A fitted model's guesses for possibly hypothetical materials:

When aluminium arsenate [I4_1md] (evaluated at temperature T = 300 K) is calculated with ML-r²SCAN, the lattice thermal conductivity κ_pure of isotopically pure material is 28.0 W/m-K.
When Au2O3Zn2 [I4_1/amd] (evaluated at temperature T = 300 K) is calculated with ML-r²SCAN, the lattice thermal conductivity κ_pure of isotopically pure material is 5.8 W/m-K.